Near room temperature, the ML-estimated electron affinity χ of TlIn5Te8 is 3.6 eV.